Surrogate-model predictions

ML-r²SCAN+rVV10 run on Fm-3m YB12(110) on Fd-3m Lu2Sn2O7(110) (remark: this method failed a lab check: work of separation) finished: work of interfacial separation = 2.19 J/m^2
ML-r²SCAN+rVV10 run on orthorhombic NiB (111) grown on cubic Mo (110) finished: work of interfacial separation = 4.9 J/m^2
ML-r²SCAN+rVV10 run on tetragonal Nb5Se4 (110) grown on cubic Ni (100) finished: work of interfacial separation = 2.51 J/m^2
ML-r²SCAN+rVV10 run on cubic Co2FeAl (110) grown on cubic LiTl (110) finished: work of interfacial separation = 1.99 J/m^2